- HfIn₇Mg₄ (P3̄m1): ML-DFT (r2SCAN) binding energy per atom relative to free atoms (SOC included) 2.50 eV atom⁻¹
- Cu₈Rh₁₆Ta₃Zr₆ (C2/m): ML-DFT (r2SCAN) binding energy per atom relative to free atoms (SOC included) 5.79 eV atom⁻¹